Estimated by a model fitted to DFT

crystal	symmetry	case	functional	remark	result
hafnon, HfSiO4	-	Fe on the Si site next to a vacant O site	surrogate HSE06	-	pair binding energy (Fe_Si(-1) + v_O(0) → Fe_Si–v_O(-1)) 1.4 eV
bixbyite In2O3	-	one Mn atom in place of a host In atom adjacent to the V_In defect	ML-HSE06	-	binding energy (attraction positive) for Mn_In(0) + v_In(-1) → Mn_In–v_In(-1) 0.79 eV
monoclinic ZrO2	-	Ge on Zr's site next to W on Zr's site	ML-predicted HSE06	-	binding energy with the Fermi level at mid-gap 0.47 eV
SiGe, ordered as zinc blende (the real alloy is random)	-	gold substituting for silicon paired with a N_Si substitution	ML-estimated HSE06	shallow levels aren't counted	0/-1 thermodynamic level (from VBM) 0.52 eV
ZnO	P63mc	vacancy-mediated selenium diffusion, wurtzite, on O's site, paired with a vacancy of O, charge +2	estimated r2SCAN	-	hopping barrier for long-range diffusion 1.79 eV
2H-WSe2	-	nearest-neighbor pair of Te on the Se site and Re on the W site	surrogate HSE06	-	complex binding energy for total charge 0 -0.03 eV
MgO	Fm-3m	1NN complex of substitutional Cd on the Mg site with the P-on-Mg substitution	surrogate HSE06	-	binding energy with the Fermi level at mid-gap 0.37 eV
hexagonal La2O3	P-3m1	Zn replacing a La atom paired with a V_O vacancy	ML-HSE06	-	complex binding energy with E_F at mid-gap 0.95 eV
3C-SiC	-	B on the Si site paired with substitutional Mg on the Si sublattice	ML-HSE06	-	binding energy (positive if they attract) (between neutral defects) 0.83 eV
zinc-blende GaAs	-	Na_Ga-Na_Ga pair	ML-estimated HSE06	-	binding energy (positive if they attract) (Na_Ga(-1) + Na_Ga(-1) → Na_Ga–Na_Ga(-2)) 0.25 eV
Cu2O	Pn-3m	migration of interstitial Fe, cuprite, charge 0	ML-predicted HSE06	-	activation energy for migration 0.51 eV
crystalline InGaZnO4, with Ga and Zn ordered in rows	-	Mn_Zn substitution paired with sodium replacing a gallium atom	ML-HSE06	-	charge-neutral pair binding energy 1.57 eV
bulk 2H-MoS2	-	Nb on Mo's site next to interstitial Na	surrogate HSE06	-	binding energy with the Fermi level at mid-gap 0.38 eV
monoclinic HfO2	-	Sc on Hf's site next to Si on O's site	surrogate HSE06	shallow levels aren't counted	location of ε(-2/-3) above the valence band edge 3.83 eV
α-quartz SiO2	P3221	vacancy on the Si sublattice in the first coordination shell of one Re atom in place of a host Si atom	ML-estimated HSE06	-	charge-conserving binding energy for Re_Si(+1) + v_Si(-2) → Re_Si–v_Si(-1) 4.8 eV
silicon	-	Cr on Si's site next to interstitial Fe	surrogate HSE06	-	binding energy for all-neutral constituents 0.4 eV